Surrogate-model predictions

Substitutional Ru on the C sublattice beside Pt in place of one C atom in 4H-SiC was studied in ML-predicted HSE06, where its binding energy of the pair in charge state -1 equals 1.3 eV.
The N_O substitutional defect and Lu at a site normally held by Hf on neighbouring sites in monoclinic HfO2 (space group P21/c) was studied in ML-estimated HSE06, where its association energy for Lu_Hf(-1) + N_O(+5) → Lu_Hf–N_O(+4) equals 1.4 eV.